Machine-learning estimates for materials that may not exist (not calculations).

With ML-r2SCAN, we obtain for OsRhV (space group No. 194) a bulk modulus of 308 GPa.
With ML-r2SCAN and r2SCAN+rVV10, we obtain for RaLaCuTe3 (space group Pnma) a static dielectric constant of 14.3.
Calculations on Cu₇Sr₂O₁₈ (space group No. 2) with ML-r2SCAN yield a plasma frequency of 1.00 eV.
Calculations on RuAcS₄ (space group No. 55) with ML-r2SCAN yield an electronic permittivity by r2SCAN of 12.1.
With ML-r2SCAN, we obtain for a (010)-oriented CoFe₃Al₂Ge₁₁ surface (space group No. 6) a surface energy of 1.12 J/m2.
With ML-r2SCAN, we obtain for amorphous SiO2/HfO2 with an oxide layer of 75% W and 25% Te (remark: a learned potential made the glass; this method failed a lab check; the HfO2 is largely crystalline) a threshold shift of -0.541 V.
Calculations on niobium on the sodium site in NbNa₂CsO₄ (space group No. 121) (under the most favorable growth conditions for the defect) with ML-r2SCAN with HSE06 band edges (remark: further charges may be stable) yield a formation energy with Fermi level in mid gap of 1.34 eV.
Calculations on Ga₂Cu₃Sc (space group No. 191) with ML-r2SCAN yield a bulk modulus of 120 GPa.